Estimated by a model fitted to DFT

alpha-Al2O3, Cl on the O sublattice as a nearest neighbour of Ni at an interstitial site | ML-predicted HSE06 | binding energy at E_F = mid-gap: -0.02 eV
rock-salt MgO, Be-on-Mg substitution directly beside a single Sc atom replacing Mg | estimated HSE06 | binding energy (positive if they attract) (between neutral defects): 0.66 eV
beta-Si3N4, nearest-neighbor pair of tin in place of one silicon atom and silicon replacing a nitrogen atom | surrogate HSE06 | E_B (neutral): 1.7 eV
zinc-blende GaAs, Cr_i interstitial beside Cu on the Ga site | ML-estimated HSE06 | fixed-charge binding energy (q = 0): 1.31 eV
α-quartz GeO2 (P3121), complex of Si occupying one O site and Y occupying one Ge site at nearest-neighbour separation | surrogate HSE06 | charge-neutral pair binding energy: 2.77 eV
germanium, Te on Ge's site next to interstitial Fe | surrogate HSE06 | defect-pair binding energy for Te_Ge(+2) + Fe_i(0) → Te_Ge–Fe_i(+2): 0.06 eV
crystalline InGaZnO4, with Ga and Zn ordered in rows, substitutional Li on the Zn site directly beside one Ta atom in place of a host Zn atom | ML-HSE06 | binding energy of the +2 complex: 1.25 eV
anatase TiO2, S_O-Co_i pair | ML-estimated HSE06 | binding energy (Fermi level at the host's own trapped hole's level): -3.59 eV